InSb0.0625P0.9375/In0.125Al0.875As0.6875P0.3125 grown on GaAs(001)
functional: ML-HSE06 + spin-orbit coupling
remark: this method failed a lab check
valence band offset ΔEv (positive if lower in In0.125Al0.875As0.6875P0.3125): 0.52 eV

ordered SnTe0.75Se0.25 (space group Pm-3m)
functional: ML-r2SCAN
bulk resistivity at room temperature: 59 uOhm cm

Nb12Hf2Ge4B3 (space group P4/nbm)
functional: ML-r2SCAN
ΔEf: -0.54 eV per atom

LaB6(111) [Pm-3m] deposited on Au(100) [Fm-3m], lattice match 3
functional: ML-r²SCAN+rVV10
remark: this method failed a lab check
work of separation (WoS): 1.92 J m⁻²